Estimates from a network trained on simulations (not simulated directly):

Calculations on Ti2Sn3O10 (Cmm2) with ML-DFT-HSE06 yield an estimated band gap in the presence of spin-orbit coupling of 3.53 eV.
With ML-DFT-HSE06, we obtain for C16H12I3AsO3 (P-1) an estimated band gap in the presence of spin-orbit coupling of 3.29 eV.
Calculations on Bi3Sb3IrPt (I4/mmm) with ML-DFT-HSE06 yield an estimated band gap in the presence of spin-orbit coupling of 0.00 eV.
With ML-DFT-HSE06, we obtain for CsLaMo2O8 (P-3m1) an estimated band gap in the presence of spin-orbit coupling of 5.68 eV.